{"formula": "Be3BiSi5 (beryllium bismuth silicide)", "sg": "Cmm2, orthorhombic", "xc": "ML-r2SCAN", "B0 [GPa]": 82}
{"formula": "GaSb3O6(001) surface", "sg": "P21, monoclinic", "xc": "ML-r2SCAN+rVV10", "ionization potential [eV]": 5.72}